Machine-learning estimates for real and hypothetical materials (not first-principles results):

ML-DFT-r2SCAN run on monoclinic KSrS₄ (P2₁/c) finished: r²SCAN energy gap without spin-orbit interaction = 1.79 eV
ML-DFT-r2SCAN run on K2CaZrSe4 (P2/m) finished: r²SCAN energy gap without spin-orbit interaction = 1.03 eV
ML-DFT-r2SCAN run on monoclinic Si₁₃H₁₄NO₆F (P2/m) finished: r²SCAN energy gap without spin-orbit interaction = 3.13 eV
ML-DFT-r2SCAN run on Rb3Sb (P63/mmc) finished: r²SCAN energy gap without spin-orbit interaction = 0.41 eV
ML-DFT-r2SCAN run on rhombohedral KTlGa₂H₈ (R3̄) finished: r²SCAN energy gap without spin-orbit interaction = 4.37 eV
ML-DFT-r2SCAN run on orthorhombic FrRb₃Li₂Ag₆Cl₁₂ (Cmcm) finished: r²SCAN energy gap without spin-orbit interaction = 2.52 eV
ML-DFT-r2SCAN run on tetragonal Tl₂MgSnSe₄ (I4̄2m) finished: r²SCAN energy gap without spin-orbit interaction = 0.85 eV
ML-DFT-r2SCAN run on triclinic K₃LiHo₃Ag₂I₁₅ (P1) (remark: 4f levels left out) finished: r²SCAN energy gap without spin-orbit interaction = 3.01 eV
ML-DFT-r2SCAN run on RbCs2Tl2Cl5 (Immm) finished: r²SCAN energy gap without spin-orbit interaction = 3.77 eV
ML-DFT-r2SCAN run on triclinic BaK₂Te₂S₆ (P1̄) finished: r²SCAN energy gap without spin-orbit interaction = 2.10 eV
ML-DFT-r2SCAN run on CuCo4GaSe8 (F-43m) finished: r²SCAN energy gap without spin-orbit interaction = 0.36 eV
ML-DFT-r2SCAN run on rhombohedral Ca₆N₂Se₃ (R3̄c) finished: r²SCAN energy gap without spin-orbit interaction = 2.39 eV
ML-DFT-r2SCAN run on Cs2LiGaAs2 (Ibam) finished: r²SCAN energy gap without spin-orbit interaction = 1.39 eV
ML-DFT-r2SCAN run on orthorhombic Y₂GeS₅ (Pnma) finished: r²SCAN energy gap without spin-orbit interaction = 1.09 eV
ML-DFT-r2SCAN run on monoclinic TlBa₂PaO₆ (C2/m) finished: r²SCAN energy gap without spin-orbit interaction = 2.76 eV
ML-DFT-r2SCAN run on orthorhombic Ra₂HfSe₄ (Ccc2) finished: r²SCAN energy gap without spin-orbit interaction = 1.15 eV
ML-DFT-r2SCAN run on triclinic HfCrGa₂As₄S₃Cl₇ (P1) finished: r²SCAN energy gap without spin-orbit interaction = 1.46 eV
ML-DFT-r2SCAN run on tetragonal Fr₅CuO₂Te (P4/mmm) finished: r²SCAN energy gap without spin-orbit interaction = 0.72 eV
ML-DFT-r2SCAN run on tetragonal SrCa₂AsCl₃ (P4/mmm) finished: r²SCAN energy gap without spin-orbit interaction = 1.89 eV
ML-DFT-r2SCAN run on rhombohedral Cs₂Rb₂CdAs₂ (R3̄m) finished: r²SCAN energy gap without spin-orbit interaction = 0.85 eV
ML-DFT-r2SCAN run on triclinic C₁₄H₁₃AgF₆N₅Bi (P1̄) finished: r²SCAN energy gap without spin-orbit interaction = 2.69 eV
ML-DFT-r2SCAN run on orthorhombic lithium tin trichloride (Cmc2₁) finished: r²SCAN energy gap without spin-orbit interaction = 3.68 eV
ML-DFT-r2SCAN run on N2H2O4 (P21/c) finished: r²SCAN energy gap without spin-orbit interaction = 3.62 eV
ML-DFT-r2SCAN run on monoclinic YZnB₅O₁₀ (P2₁/c) finished: r²SCAN energy gap without spin-orbit interaction = 5.90 eV